* oxygen in palladium at 900 K: ML-r2SCAN free energy of segregation to grain boundaries -0.49 eV
* 1L MoTe<sub>2</sub> contacted by Pb(110): ML-r2SCAN+rVV10 with HSE06 band edges (remark: this method failed a lab check) electron barrier 0.42 eV
* BaIr gate electrode on ZrO<sub>2</sub>: ML-r2SCAN (remark: a learned potential made the glass) unrelaxed work of separation 2.28 J/m²
* monoclinic La<sub>3</sub>Al<sub>7</sub>Si<sub>2</sub>Ni<sub>8</sub> (space group No. 12): ML-r2SCAN plasma frequency 3.39 eV
* MgS<sub>0.875</sub>Se<sub>0.125</sub>/Al<sub>0.625</sub>Ga<sub>0.375</sub>As<sub>0.25</sub>P<sub>0.75</sub> interface, coherently strained to (001)-oriented InP: ML-HSE06 + SOC (remark: this method failed a lab check) hole barrier from the first layer into the second -1.82 eV
* orthorhombic HfTiC (space group No. 62): ML-r2SCAN mean linear thermal expansion at 300 K 5.6 ppm/K
* glassy ZrO<sub>2</sub>–TiO<sub>2</sub> (68 mol% ZrO<sub>2</sub>, 32 mol% TiO<sub>2</sub>): ML-r2SCAN (remark: a learned potential made the glass) static dielectric constant 25.5
* tetragonal NaAgAl<sub>2</sub>Se<sub>4</sub> (space group No. 82), (102) slab, from the bulk band edges: ML-r2SCAN+rVV10 ionization energy 5.91 eV
* Fe6SiNi3Sn2N12 (space group R3m), (0001) surface: ML-r2SCAN surface energy 1.25 J/m²
* hexagonal Zr<sub>6</sub>Bi<sub>2</sub>P (space group No. 189): ML-r2SCAN predicted band gap 0.00 eV
* orthorhombic Pt<sub>2</sub>PdRh (space group No. 62), (101) slab: ML-r2SCAN surface energy 1.92 J/m²
* tetragonal Si<sub>7</sub>Se<sub>12</sub>S<sub>2</sub> (space group No. 82), at T = 300 K: ML-r2SCAN isotopically pure lattice thermal conductivity 1.04 W/(m K)
* monoclinic Li<sub>6</sub>Ta<sub>2</sub>CrN<sub>9</sub> (space group No. 9): ML-r2SCAN shear modulus 48.7 GPa
* scheelite-type SrZnF<sub>4</sub>(101)/monoclinic As<sub>2</sub>Se<sub>3</sub>(010) heterostructure: ML-r2SCAN+rVV10 with HSE06 band edges valence offset (film less substrate) -3.47 eV
* hexagonal TaB<sub>2</sub>(0001)/cubic ZrC(100): ML-r2SCAN+rVV10 (remark: this method failed a lab check) work of separation 3.85 J/m²
* glassy Pb<sub>3</sub>Si<sub>6</sub>Te<sub>48</sub>Se<sub>43</sub> (at.%): ML-r2SCAN+D3 (remark: a learned potential made the glass) formation energy -0.01 eV/atom
* crystalline PtVC<sub>2</sub> gate electrode on HfSiO<sub>4</sub>: ML-r2SCAN (remark: a learned potential made the glass) unrelaxed work of separation 0.79 J/m²
* AgNb gate electrode on ZrO<sub>2</sub>, with 7 O/nm² at the interface: ML-r2SCAN (remark: a learned potential made the glass; this method failed a lab check) effective work function 4.54 eV
* Bi3CuYTe7 (space group P-3m1, No. 164): ML-r2SCAN predicted band gap 0.00 eV
* glassy (MgO)<sub>0.658</sub>(Ga<sub>2</sub>O<sub>3</sub>)<sub>0.309</sub>(Sc<sub>2</sub>O<sub>3</sub>)<sub>0.034</sub>: ML-r2SCAN (remark: a learned potential made the glass) formation energy -2.55 eV/atom
* tetragonal NiNb<sub>2</sub>N<sub>4</sub> (space group No. 91): ML-HSE06 electronic permittivity 11.2
* rhombohedral AgScGeSe<sub>3</sub> (space group No. 160), (01-12) slab, from the bulk band edges: ML-HSE06 ionization energy 5.56 eV
* MgPdP (space group Pnma), (101) surface: ML-r2SCAN work function 3.79 eV
* Sr2SnGe (space group Amm2): ML-r2SCAN bulk modulus 38.5 GPa
* orthorhombic LaCuSi<sub>2</sub> (space group No. 63): ML-r2SCAN (remark: without LO-TO splitting) highest zone-center phonon 379 cm⁻¹
* glassy (SiO<sub>2</sub>)<sub>0.779</sub>(B<sub>2</sub>O<sub>3</sub>)<sub>0.163</sub>(CaO)<sub>0.058</sub>: ML-r2SCAN+rVV10 (remark: a learned potential made the glass) Young's modulus 51.3 GPa
* TaW2Mo3 (space group P4/mmm): ML-r2SCAN shear modulus 128 GPa
* tetragonal SrAgSeF (space group No. 129), (100) slab, from the bulk band edges: ML-r2SCAN ionization energy 4.39 eV
* ErZn<sub>12</sub> contact to AlSb(110): ML-r2SCAN interface energy 0.76 J/m²
* Ca2CuSn (space group Fm-3m), (111) surface: ML-r2SCAN work function 2.70 eV
* Pt4Ag2Li5 (space group P-1): ML-r2SCAN formation energy -0.42 eV per atom
* monoclinic CrNb<sub>2</sub>Se<sub>4</sub> (space group No. 12), (20-1) slab: ML-r2SCAN+rVV10 surface energy 0.48 J/m²